formula, space group, case, functional, remark, result
Hf2TiO6, #15, -, ML-DFT-r2SCAN, -, ε(0) 24
"Sc3Sr/amorphous HfO2, with 4.5 O/nm² at the interface", -, -, ML-DFT-r2SCAN, a learned potential made the glass; this method failed a lab check, metal gate effective work function 3.3 eV
(20-3) Li3Se4 surface, #12, -, ML-r²SCAN+rVV10, -, ionization potential 5.0 eV
amorphous Se43Al42Sc15 oxide, -, -, an ML model of a learned potential, -, mass density (ρ) 3.4 g/cm^3
BaMg4CdSi2Ge, P21/c, (12-1) surface, ML-r²SCAN+rVV10, -, γ_surf 0.8 J m-2
In0.6875Ga0.3125As0.8125P0.1875/Zn0.0625Cd0.9375Se on GaAs(001), -, -, ML-HSE06 with spin–orbit coupling, this method failed a lab check, electron barrier from In0.6875Ga0.3125As0.8125P0.1875 into Zn0.0625Cd0.9375Se -0.1 eV
BiGeBO5, P31, -, ML-DFT-HSE06, -, ion-clamped dielectric constant 3.9
1L BiOI/AuAl2 (111) interface, -, -, ML-r²SCAN+rVV10, -, unrelaxed W_sep 0.3 J m-2
a-Y-Al-Ge-O (cation ratio Y:Al:Ge = 64:21:15), -, -, ML-DFT-r2SCAN, a learned potential made the glass, formation energy E_f -3.3 eV/atom
W (100) (Im-3m) on NaCl (110) (Fm-3m), -, -, ML-r²SCAN+rVV10 with HSE06 band edges, this method failed a lab check, φBn 1.3 eV
lithium peroxide (Li2O2), #189, I substitutional on O, ML-r²SCAN with HSE06 band edges, further charges may be stable, (1+/0) charge transition level above the VBM 1.5 eV
(010) RbHg2F5 surface, #63, -, ML-DFT-r2SCAN, -, γ_surf 0.2 J m-2